Surrogate-model predictions

## beta-Ga2O3 (C2/m), Li replacing Ga next to an O interstitial
estimated HSE06 results
remark: shallow levels aren't counted
acceptor ionization energy (0/-1): 1.85 eV

## AlN (aluminum nitride), Ge replacing Al next to Sn replacing Al
ML-estimated HSE06 results
remark: shallow levels aren't counted
(0/-2) CTL above the VBM: 4.92 eV

## Si, interstitial Co next to interstitial vanadium
estimated HSE06 results
remark: shallow levels aren't counted
(+2/+1) CTL above the VBM: 0.45 eV

## diamond-cubic C, C-vacancy-assisted migration of C-site Li, q = -1
ML-HSE06 results
migration barrier: 7.8 eV

## InGaZnO4 (indium gallium zinc oxide) (P2/m), Al replacing Ga next to Sb replacing Zn, alloy with ordered site occupancy
ML-predicted HSE06 results
binding energy E_b (> 0 is attractive) for neutral defects: 0.06 eV

## zinc-blende SiGe, F replacing Ge next to interstitial H, alloy with ordered site occupancy
ML-HSE06 results
remark: shallow levels aren't counted
(+1/0) CTL above the VBM: 0.58 eV

## A-type La2O3, C replacing La next to interstitial Cu
ML-predicted HSE06 results
remark: shallow levels aren't counted
(0/-2) CTL above the VBM: 3.82 eV

## GaSb (gallium antimonide), B replacing Ga next to interstitial Li
ML-HSE06 results
binding energy E_b (> 0 is attractive) for Fermi level in the middle of the gap: -0.09 eV

## CuAu-type InGaAs2, Ta replacing Ga next to an In vacancy, alloy with ordered site occupancy
ML-HSE06 results
remark: shallow levels aren't counted
(+1/0) CTL above the VBM: 0.12 eV

## 4H-SiC, Al replacing C next to N replacing C
ML-estimated HSE06 results
binding energy E_b (> 0 is attractive) for neutral defects: 2.56 eV

## cubic BAs (F-43m), Ag replacing B next to Nb replacing B
ML-estimated HSE06 results
remark: shallow levels aren't counted
(+1/0) CTL above the VBM: 0.5 eV

## monoclinic HfO2 (P21/c), F replacing O next to P replacing Hf
ML-estimated HSE06 results
binding energy E_b (> 0 is attractive) for F_{O} (q = +1) + P_{Hf} (q = -1) -> (F_{O}-P_{Hf}) (q = 0): 0.56 eV

## bixbyite Y2O3, P replacing O next to interstitial Fe
surrogate HSE06 results
remark: shallow levels aren't counted
(+3/+2) CTL above the VBM: 1.99 eV

## zinc-blende ZnSe (F-43m), Si on Zn's site next to interstitial O
ML-predicted HSE06 results
binding energy E_b (> 0 is attractive) for neutral defects: 0.57 eV

## bixbyite Sc2O3, Sc-vacancy-assisted migration of Sc-site As, q = -3
ML-predicted r²SCAN results
migration barrier: 2.42 eV

## HfZrO4 (Pc), Ti on Zr's site next to interstitial Mn, an ordered alloy
surrogate HSE06 results
binding energy E_b (> 0 is attractive) for Ti_{Zr} (q = +1) + Mn_{i} (q = +5) -> (Ti_{Zr}-Mn_{i}) (q = +6): 0.61 eV